{"formula": "C8Co2Te(11-2)", "sg": "P1", "xc": "ML-r²SCAN", "electron work function [eV]": 4.6}
{"formula": "TaSbAs", "sg": "C2/m", "xc": "ML-r²SCAN", "predicted band gap [eV]": 0.0}
{"formula": "magnesium antimonate (101) grown on TlErS2(0001)", "xc": "ML-r2SCAN+rVV10 with HSE06 band edges", "remark": "4f levels left out", "barrier height for holes going from MgSb2O6 to TlErS2 [eV]": -3.4}
{"formula": "ML hafnium diselenide contacted by cadmium(10-10)", "xc": "ML-r2SCAN+rVV10 with HSE06 band edges", "remark": "this method failed a lab check", "electron injection barrier [eV]": 0.2}
{"formula": "Mn5Si3 on 4H-SiC(0001)", "xc": "ML-r2SCAN with HSE06 band edges", "remark": "this method failed a lab check", "electron injection barrier [eV]": 1.2}
{"formula": "a-(Ga0.51B0.49)2O3", "xc": "ML-r2SCAN+rVV10", "remark": "a learned potential made the glass", "mass density ρ_m [g cm⁻³]": 3.7}
{"formula": "Zn0.6La0.4O1.2/gallium nitride stack", "xc": "ML-r2SCAN with hybrid band edges", "remark": "a learned potential made the glass; this method failed a lab check", "CBO (barrier for electrons) [eV]": 0.5}
{"formula": "lead fluorobromide (001) grown on InGaAs2(100) [zincblende (110)]", "xc": "ML-r2SCAN+rVV10 with HSE06 band edges", "barrier height for holes going from PbBrF to InGaAs2 [eV]": -2.6}
{"formula": "magnesium metasilicate/InGaSb2 stack", "xc": "ML-r2SCAN with hybrid band edges", "remark": "a learned potential made the glass; this method failed a lab check", "CBO (barrier for electrons) [eV]": 3.7}
{"formula": "Ba2ZrSnO6", "sg": "Fm-3m", "xc": "ML-r²SCAN", "electron effective mass m* [mₑ]": 0.6}
{"formula": "Sr2IrSiSe6", "sg": "Cmmm", "xc": "ML-r²SCAN", "G [GPa]": 21}
{"formula": "amorphous SiO2/HfO2 with a mixed-oxide dipole layer (75% Ti, 25% Gd)", "xc": "ML-r²SCAN", "remark": "a learned potential made the glass; this method failed a lab check; the HfO2 is largely crystalline", "ΔV_T [V]": -0.14}